ML-r2SCAN predicts that MgHCl (C2/m) (at 300 K) has a κ_lat (grain size 100 nm) of 5.0 W/m-K. ML-r2SCAN predicts that Al2Si2O7 (Pnma) (at 300 K) has a κ_lat (grain size 100 nm) of 8.3 W/m-K. ML-r2SCAN+rVV10 gives Al2Se2Te (I41md) (at 300 K) a κ_lat (grain size 100 nm) of 1.81 W/m-K. ML-r2SCAN gives Be2BaN2 (I4/mcm) (at 300 K) a κ_lat (grain size 100 nm) of 10.8 W/m-K. ML-r2SCAN+U gives bismuth chromite (C2/c) (at 300 K) a κ_lat (grain size 100 nm) of 2.45 W/m-K. ML-r2SCAN+rVV10 predicts that SnBa2GeAs2P2Se16 (P4mm) (at 300 K) has a κ_lat (grain size 100 nm) of 0.363 W/m-K. ML-r2SCAN+U predicts that MnGeB2O6 (R-3) (at 300 K) has a κ_lat (grain size 100 nm) of 8.6 W/m-K. ML-r2SCAN gives AgSbOS (P21) (at 300 K) a κ_lat (grain size 100 nm) of 0.57 W/m-K. ML-r2SCAN+rVV10 predicts that MgCdTeSe (R3m) (at 300 K) has a κ_lat (grain size 100 nm) of 3.65 W/m-K. ML-r2SCAN+rVV10 predicts that Ga2BaTe2Se2 (P21) (at 300 K) has a κ_lat (grain size 100 nm) of 0.77 W/m-K. ML-r2SCAN gives TiIn2CaO6 (R3) (at 300 K) a κ_lat (grain size 100 nm) of 4.02 W/m-K. ML-r2SCAN predicts that BiHgInS4 (Imma) (at 300 K) has a κ_lat (grain size 100 nm) of 0.81 W/m-K.